* silver(111)/Co2AlSi2(0001): ML-r2SCAN+rVV10 (remark: this method failed a lab check) work of separation W_sep 2.20 J/m²